# Learned estimates of DFT results (not simulated directly)

Rb2TlGaS4 (I-42m, tetragonal), gallium on the rubidium site, under the most favorable growth conditions for the defect by ML-r2SCAN with HSE06 band edges (remark: further charges may be stable) → formation energy ΔE_f with the Fermi level at the center of the bandgap 1.9 eV
CsTe4Se2(111) (P1, triclinic) by ML-r2SCAN+rVV10 → surface formation energy 0.2 J/m2
In0.5625Al0.3125Ga0.125P/GaP0.125As0.875 heterostructure (substrate: GaAs(001)) by ML-HSE06 with spin–orbit coupling (remark: this method failed a lab check) → CBO (GaAs0.875P0.125 relative to In0.5625Al0.3125Ga0.125P) -0.2 eV
MgTi gate on a-HfSiO4 by ML-r²SCAN (remark: a learned potential made the glass; this method failed a lab check) → metal gate effective work function 3.7 eV
Rb4Li2NpSe7 (P-1) by ML-r2SCAN+rVV10 → electron effective mass 8 m_0
Sb impurity in W at T = 900 K by ML-r²SCAN → free energy change per solute atom on segregation from the bulk to grain boundaries -1.8 eV
double-layer AuBr by ML-r2SCAN+rVV10 (remark: this method failed a lab check) → separation work 0.25 J/m2
Mg2Ni3O8 (C2/m, monoclinic), cobalt-for-nickel substitution by an ML model of the study of a defect (r2SCAN, against HSE06's band edges) (remark: further charges may be stable) → ΔE_f of the defect at midgap under optimal growth conditions for its formation 0.1 eV
C20H14O10Zn(01-1) (P-1, triclinic) by ML-r²SCAN → surface formation energy 0.2 J/m2
amorphous Ta63Zr37 oxide by ML-r2SCAN+rVV10 (remark: a learned potential made the glass) → elastic modulus (E) 106 GPa
TiHfCl8 (C2/m, monoclinic) by ML-r2SCAN+rVV10 → modulus of rigidity 9 GPa
AlAs/Ge0.9375Si0.0625 heterostructure (substrate: GaAs(001)) by ML-HSE06 with spin–orbit coupling (remark: this method failed a lab check) → VBO (AlAs relative to Si0.0625Ge0.9375) -1.2 eV